Machine-learning estimates, not calculations

{"formula": "zinc-blende ZnTe", "case": "nearest-neighbour configuration of an interstitial Cl atom and a single O interstitial", "xc": "surrogate HSE06", "remark": "shallow levels aren't counted", "depth of the +1/-1 level below the CBM [eV]": 1.69}
{"formula": "SiGe", "case": "interstitial Al carrying total charge +3, ordered zinc-blende", "xc": "estimated r2SCAN", "migration barrier [eV]": 0.93}
{"formula": "BAs", "case": "Li(B) diffusing via V(B) [+1], zinc-blende", "xc": "ML-estimated r2SCAN", "hopping barrier for long-range diffusion [eV]": 3.11}
{"formula": "hexagonal La2O3", "case": "La on O's site next to a vacancy of La", "xc": "ML-estimated HSE06", "remark": "shallow levels aren't counted", "(-2/-3) level measured from the valence band maximum [eV]": 4.29}